The numbers that follow are not calculations or measurements: all are machine-learned estimates of what the specified method would give. Some random noise has been added.

The short answer is that the ML-hybrid DFT (HSE06) E$_b$ (energy released on pairing) for neutral pair from neutral constituents for the Mg–Ru complex (Mg$_\text{Ge}$–Ru$_\text{i}$) in diamond-cubic Ge is about 2.0 eV.
For H$_{O}$-Br$_{O}$ in α-tin monoxide (P4/nmm), the binding energy (positive if they attract) (between neutral defects) at the ML-hybrid DFT (HSE06) level of theory is about 0.8 eV.
Q: What is the ML-DFT (r2SCAN) relaxed adhesion energy (work per area to split the interface, minimized over which surface keeps the impurity) for Au(001) on MoB₂(10-14) with hydrogen at a dose of 1.3e15 cm^-2 trapped beneath the film (remark: not checked against measurements)? A: about 0.5 J/m2.
For interstitial N next to interstitial S in diamond-cubic Ge (Fd-3m), ML-hybrid DFT (HSE06) gives the binding energy of the complex for neutral pair from neutral constituents (> 0 is attractive) as 2.33 eV.
Density functional theory with ML-r2SCAN+rVV10 puts the relaxed work of separation for the Bi(0001)/MoN-terminated MoN(11-20) junction incorporating 9.0e14 chlorine atoms per square centimetre (remark: this method has passed no lab check, and failed one on pairs that react) at 0.7 J/m2.
Going by ML-hybrid DFT (HSE06), the pair binding energy (neutral charge states, negative if unbound) for the nearest-neighbour pair of one chlorine atom in place of a host Se atom and an extra hydrogen atom on the monolayer in single-layer WSe₂ should be -0.03 eV.
For Pd(001) bonded to TaN-terminated tungsten carbide-structured TaN(10-11) with 2.2 atoms/nm² of boron in between (remark: this method has passed no lab check, and failed one on pairs that react), the ML-r2SCAN+rVV10 work of separation (relaxed, with the impurity staying on whichever surface gives the lower energy) is 3.6 J/m2.
Next is substitutional tin on the Si site located at the Si(100)/Nb₄N₅ boundary (remark: an idealized interface), where ML-DFT (r2SCAN) puts the segregation energy (energy change on moving the dopant from inside the semiconductor to its most stable interface site) at about -0.4 eV.
Density functional theory with ML-DFT (r2SCAN) puts the interfacial work of separation for TiAl(101) on TaB(111) with carbon at 0.75 monolayer coverage trapped beneath the film (remark: not checked against measurements) at 3.89 J/m2.
Property: relaxed work of adhesion; system: an overlayer of Pt(111) on CaF₂(111) with fluorine at a coverage of 0.92 ML at the buried interface (remark: this method failed a lab check: a work of adhesion's change between two substrates); ML-r2SCAN+rVV10 value: 0.4 J/m2.
ML-r2SCAN+rVV10 puts the work of separation (relaxed separated slabs minus the joined interface, per unit area, with the impurity on its preferred side) for a layer of Sn(100) on a substrate of β-gallia-structured Ga₂O₃(100) with 2.4e14 atoms/cm² of fluorine sandwiched between them (remark: this method failed a lab check: a work of adhesion's change between two substrates) at 0.42 J/m2.
The ML-r2SCAN+rVV10 value of the work of separation (relaxed, with the impurity staying on whichever surface gives the lower energy) for an interface holding nitrogen at 0.46 monolayer coverage between Pd(111) and MoO₂(-101) (remark: this method has passed no lab check, and failed one on pairs that react) is 1.1 J/m2.
The predicted binding energy of the complex (positive if bound) for neutral pair from neutral constituents for a pair made of Ge-site Hf and Ge-site Be in zinc-blende Si₀.₅Ge₀.₅ (modeled as an ordered alloy), using ML-hybrid DFT (HSE06), is 0.2 eV.
In ML-r2SCAN+rVV10, the relaxed work of separation associated with Bi(0001) deposited over 9.2 atoms of chromium per square nanometre on CoSi₂(110) (remark: this method has passed no lab check, and failed one on pairs that react) is 1.5 J/m2.
[ML-hybrid DFT (HSE06)] The binding energy for neutral defects (> 0 is attractive) for the Zr_Si-Ni_i complex in elemental silicon is 2.1 eV.
This section concerns an extra cobalt atom between lattice sites at the buried interface of amorphous Sc₂O₃-covered Si₃Ge(001) (remark: an idealized interface; a learned potential made the glass), whose best-site segregation energy (interface minus semiconductor interior) in ML-DFT (r2SCAN) is -0.20 eV.
